These calculated values have been blurred a little, so none is exact

zinc-blende AlAs, interstitial Sn atom, q = +2 by approximate r2SCAN -> migration enthalpy (in all three dimensions) 0.82 eV
Cu (Fm-3m), aluminum hopping via vacancies, fcc, on Cu's site, paired with a vacancy of Cu by approximate r2SCAN -> migration barrier (in all three dimensions) 0.75 eV
ZnTe (F-43m), migration of interstitial nickel, zinc-blende, charge 0 by approximate r2SCAN -> migration barrier (in all three dimensions) 0.21 eV
LiTaO3 (R3c), gold migration by the interstitial mechanism, rhombohedral, charge +3 by approximate HSE06 -> migration barrier (in all three dimensions) 2.22 eV
bulk hexagonal BN, Br interstitial with charge +1 by approximate HSE06 -> diffusion barrier (within the (0 0 1) plane) 0.1 eV
WSe2 (P63/mmc), Mn interstitial, q = +2, bulk 2H, unpaired electrons: 5 by approximate r2SCAN -> hopping barrier for long-range diffusion (within the (0 0 1) plane) 0.97 eV
GaN (P63mc), Si_i carrying total charge +2, wurtzite by approximate r2SCAN (remark: In r2SCAN a form with the displaced host atom further from the guest, or the host further rearranged, lies up to 0.3 eV below the lowest compact form) -> hopping barrier for long-range diffusion (within the (0 0 1) plane) 1.32 eV
Y2O3, mobile interstitial Ge carrying total charge 0, bixbyite by approximate r2SCAN -> migration barrier (in all three dimensions) 0.5 eV